A fitted model's guesses for materials that may not exist (not simulated directly).

Formula  Space group  Method  Young's modulus [GPa]
Sc2Zr5Al  Amm2  ML-r²SCAN  105
SrScAs4Ru2Rh2  P3, #143  ML-r²SCAN  118
Zn2MnTaO6  P1, #1  ML-r²SCAN+U  210
Ga4Sn2Ge3O12  P4/nmm, #129  ML-r²SCAN+rVV10  103
CaScAsO  Pmma, #51  ML-r²SCAN  96
Mg5Rh4  I4/mmm, #139  ML-r²SCAN  133
Hf5ZrC6  C2/m  ML-r²SCAN  459
CaGeSe2  P21/c, #14  ML-r²SCAN+rVV10  56
Ba2ReO3N  Immm, #71  ML-r²SCAN  169
Sm3Cu2Ni2Ge5  P-42m, #111  ML-r²SCAN  147
La2PdAu4Pt  P4/mmm, #123  ML-r²SCAN  62
HfSiO  P4/nmm, #129  ML-GGA-PBEsol  277